At the ML-r2SCAN+rVV10 shifted to the HSE06 gap level, monoclinic Br2I4PuRb2 (C2/m) shows a long-wavelength refractive index of 2.05. At the ML-r2SCAN+rVV10 shifted to the HSE06 gap level, Cs3LiCdSnGeBr10 (R3) shows a long-wavelength refractive index of 2.09. At the ML-r2SCAN shifted to the HSE06 gap + spin-orbit coupling level, tetragonal BiInPd2Zr2 (I-42d) shows a long-wavelength refractive index of 4.57. At the ML-r2SCAN+rVV10 shifted to the HSE06 gap level, O8H6Cu2I2N2 (P21/c) shows a long-wavelength refractive index of 1.92. At the ML-r2SCAN shifted to the HSE06 gap level, Mg2(TeO3)F2 (Pnma) shows a long-wavelength refractive index of 1.74. According to ML-r2SCAN shifted to the HSE06 gap, Mg2Sn2As3P (C2) has a long-wavelength refractive index of 3.03. According to ML-r2SCAN+U shifted to the HSE06 gap, triclinic Ba2CrO8Ta2 (P-1) has a long-wavelength refractive index of 2.01. According to ML-r2SCAN+rVV10 shifted to the HSE06 gap, rhombohedral cesium sodium yttrium chloride (R-3m) has a long-wavelength refractive index of 1.66. According to ML-r2SCAN+rVV10 shifted to the HSE06 gap, NaLiNpBr6 (P-31c) has a long-wavelength refractive index of 1.85. According to ML-r2SCAN shifted to the HSE06 gap + spin-orbit coupling, cubic Br6Fr2Po (Fm-3m) has a long-wavelength refractive index of 2.14. At the ML-r2SCAN+rVV10 shifted to the HSE06 gap level, monoclinic AsCoCsSe3 (P2_1/m) shows a long-wavelength refractive index of 2.77. At the ML-r2SCAN+rVV10 shifted to the HSE06 gap level, monoclinic Pb2Se6Te (C2/m) shows a long-wavelength refractive index of 4.05. At the ML-r2SCAN shifted to the HSE06 gap level, orthorhombic HNaSe (Ama2) shows a long-wavelength refractive index of 1.86. At the ML-r2SCAN shifted to the HSE06 gap level, orthorhombic Al7BO40Sc8Si8 (Pna2_1) shows a long-wavelength refractive index of 1.75. According to ML-r2SCAN+U shifted to the HSE06 gap, tetragonal Ba2CoO6Ta (I4/mmm) has a long-wavelength refractive index of 2.26. At the ML-r2SCAN+U shifted to the HSE06 gap level, orthorhombic CoF8Na5 (Cmmm) shows a long-wavelength refractive index of 1.404. At the ML-r2SCAN+rVV10 shifted to the HSE06 gap level, monoclinic BaCaGeMgS (Pc) shows a long-wavelength refractive index of 3.10. According to ML-r2SCAN+rVV10 shifted to the HSE06 gap, Sr5GeTe6 (C2/m) has a long-wavelength refractive index of 2.59. According to ML-r2SCAN shifted to the HSE06 gap, rhombohedral Bi2NdO6Sc (R3) has a long-wavelength refractive index of 2.23. At the ML-r2SCAN+rVV10 shifted to the HSE06 gap level, rhombohedral As2Mo2O11 (R-3m) shows a long-wavelength refractive index of 2.06. At the ML-r2SCAN+rVV10 shifted to the HSE06 gap level, rhombohedral Np3S8Tl4Y (R-3m) shows a long-wavelength refractive index of 2.73. At the ML-r2SCAN shifted to the HSE06 gap level, Ac3AgSnS7 (P63) shows a long-wavelength refractive index of 2.49. At the ML-r2SCAN+U shifted to the HSE06 gap level, iron ludwigite (BFe3O5) (Pbam) shows a long-wavelength refractive index of 2.24. At the ML-r2SCAN shifted to the HSE06 gap level, rhombohedral O6PRbTe (R3) shows a long-wavelength refractive index of 1.73.